ML estimates for possibly hypothetical materials

[ML-r2SCAN meta-GGA] tetragonal Sr₂PtAu₃Si₄ (strontium platinum gold silicide) (space group P4̄m2, tetragonal): wavelength (dip in reflectance) = 453 nm
[ML-r2SCAN meta-GGA] Zr4In3GaPd2Rh6 (space group R3m): wavelength (dip in reflectance) = 622 nm
[ML-r2SCAN meta-GGA] monoclinic Sn₄Cu₄Ga₄La₇Ac (space group C2/m, monoclinic): wavelength (dip in reflectance) = 528 nm
[ML-r2SCAN meta-GGA] tetragonal Zr-Sc-Ta-Rh compound Zr₉Sc₇Ta₆Rh₂ (space group P4/mmm, tetragonal): wavelength (dip in reflectance) = 449 nm
[ML-r2SCAN meta-GGA] La2PtZn8 (space group P4/mmm): wavelength (dip in reflectance) = 628 nm
[ML-r2SCAN meta-GGA] hexagonal PrCuGe (praseodymium copper germanide) (space group P6₃/mmc, hexagonal): wavelength (dip in reflectance) = 513 nm
[ML-r2SCAN meta-GGA] orthorhombic Ba-Mg-Ga compound BaMg₄Ga₂ (space group Cmmm, orthorhombic): wavelength (dip in reflectance) = 576 nm
[ML-r2SCAN meta-GGA] orthorhombic Sc-Ir compound Sc₃Ir (space group Pnma, orthorhombic): wavelength (dip in reflectance) = 445 nm
[ML-r2SCAN meta-GGA] tetragonal TiPdCuGe₂ (titanium palladium copper germanide) (space group I4̄m2, tetragonal): wavelength (dip in reflectance) = 512 nm
[ML-r2SCAN meta-GGA] Fe2CoIr3Rh2 (space group P-3m1): wavelength (dip in reflectance) = 503 nm
[ML-r2SCAN+rVV10] monoclinic Pr-Sr-Pt compound PrSrPt (space group C2/m, monoclinic): wavelength (dip in reflectance) = 402 nm
[ML-r2SCAN meta-GGA] monoclinic Zr-Rh-Zn compound ZrRhZn₃ (space group P2₁/m, monoclinic): wavelength (dip in reflectance) = 460 nm
[ML-r2SCAN meta-GGA] tetragonal Sn-Ir compound Sn₅Ir₂ (space group I4/mmm, tetragonal): wavelength (dip in reflectance) = 522 nm
[ML-r2SCAN meta-GGA] tetragonal Ba-Ca-Ag compound BaCa₄Ag₅ (space group P4/mmm, tetragonal): wavelength (dip in reflectance) = 679 nm
[ML-r2SCAN meta-GGA] tetragonal Rh₃Pt₁₂Sb (rhodium platinum antimonide) (space group P4/mmm, tetragonal): wavelength (dip in reflectance) = 512 nm
[ML-r2SCAN meta-GGA] orthorhombic Mg₆ZnGa₃Si₂ (magnesium zinc gallium silicide) (space group Cmmm, orthorhombic): wavelength (dip in reflectance) = 598 nm
[ML-r2SCAN meta-GGA] cubic Nb₄Co₂N (niobium cobalt nitride) (space group Fd3̄m, cubic): wavelength (dip in reflectance) = 501 nm
[ML-r2SCAN meta-GGA] orthorhombic Ti-Rh-Zn compound Ti₆RhZn₂ (space group Immm, orthorhombic): wavelength (dip in reflectance) = 431 nm
[ML-r2SCAN meta-GGA] tetragonal Mg-Cu-Ni compound Mg₂CuNi₉ (space group P4/mmm, tetragonal): wavelength (dip in reflectance) = 499 nm
[ML-r2SCAN meta-GGA] cubic Cr₄CuGeTe₈ (space group F4̄3m, cubic): wavelength (dip in reflectance) = 522 nm
[ML-r2SCAN meta-GGA] La4C2S (space group C2/m): wavelength (dip in reflectance) = 497 nm
[ML-r2SCAN meta-GGA] monoclinic In₉Ni₃Ge₃BMo₆ (space group Cm, monoclinic): wavelength (dip in reflectance) = 498 nm
[ML-r2SCAN meta-GGA] orthorhombic Ca-Rh-Pd-Zn compound Ca₂RhPdZn (space group Imm2, orthorhombic): wavelength (dip in reflectance) = 471 nm
[ML-r2SCAN meta-GGA] tetragonal Zr-Pd-Bi compound ZrPd₉Bi₂ (space group P4/mmm, tetragonal): wavelength (dip in reflectance) = 621 nm